orthorhombic Br1 Np1 Se1 [Pmmn], (001) facet | ML-r2SCAN+rVV10 | γ_surf: 0.17 J/m^2
orthorhombic Ba3 O2 Rb1 [Pmmn], (001) facet | ML-r²SCAN | γ_surf: 0.12 J/m^2
rhombohedral Ge1 Pb4 Te5 [R-3m], (12-35) facet | ML-r²SCAN | γ_surf: 0.24 J/m^2
monoclinic Ca1 O32 Pb7 Ti12 [Cm], (010) facet | ML-r2SCAN+rVV10 | γ_surf: 1.12 J/m^2